About these data: all values are estimated by a machine-learned model of the named method and are neither calculated nor measured. Some random noise has been added.

The work of separation after relaxation for the In(101)/V-ended VB2(0001) (aluminium diboride structure) interface after the addition of F at 11.5 atoms per nm² (remark: this method has passed no lab check, and failed one on pairs that react), according to ML-r2SCAN+rVV10, is 0.6 J/m2.
The ML-r2SCAN prediction for the film-substrate work of separation (including relaxation, with the impurity remaining on the surface where it is more stable) of RuAl(110) deposited over 7.5e14 atoms/cm² of F on ζ-Fe2N-type Mo2C(111) (remark: not checked against measurements) is about 0.9 J/m².
Q: What is the ML-r2SCAN+rVV10 work of adhesion (energy per area to part the interface into relaxed surfaces, leaving the impurity where the energy is lower) for the Pt(001)/berlinite-type GaPO4(01-12) boundary decorated with 0.18 ML of Ti (remark: this method failed a lab check: a work of adhesion's change between two substrates)? A: 1.44 J/m2.
The work of separation after relaxation that ML-r2SCAN assigns to Al-ended 211 MAX-type Ti2AlC(0001) coated with Sr(111), with 1.1e15 Zr atoms per square centimetre at the boundary (remark: not checked against measurements) is about 1.54 J/m².
The separation energy per unit area (after relaxation, impurity kept on the side that minimizes the energy) for corundum-type Al2O3(0001) coated with Na(110), with 1 ML of F at the boundary (remark: this method failed a lab check: a work of adhesion's change between two substrates), according to ML-r2SCAN+rVV10, is 1.7 J/m2.
The entry for the Pb(111)-on-Zr-ended 211 MAX-type Zr2SnC(0001) interface carrying 11.7 atoms/nm² of Zr (remark: not checked against measurements) records the ML-r2SCAN interfacial work of separation (both surfaces relaxed, impurity retained by the one that binds it more strongly) as 2.09 J/m².
Note that the ML-r2SCAN+rVV10 impurity-modified work of separation for Ru(0001) on rock salt-type MgO(110) with O at 7.2 atoms per nm² where the two meet (remark: this method failed a lab check: a work of adhesion's change between two substrates) is about 1.3 J/m².
ML-r2SCAN | the Pd(001)/W-ended CuAl2-type W2B(001) junction incorporating P at 0.67 monolayer coverage (remark: not checked against measurements) | relaxed separation energy per unit area | 2.8 J/m²
The ML-r2SCAN+rVV10 functional places the relaxed separation work (lower of the values for leaving the impurity on the film or on the substrate) for an interface holding N at a coverage of 0.56 ML between Ni(111) and β-silicon nitride-type Si3N4(0001) (remark: this method failed its lab check) at 1.89 J/m².
Our ML-r2SCAN+rVV10 estimate of the work of separation for the Ba(110)-on-TaN-ended ε-Fe2N-type Ta2N(10-11) interface carrying 4.2e14 atoms/cm² of C (remark: this method has passed no lab check, and failed one on pairs that react) is 2.3 J/m2.
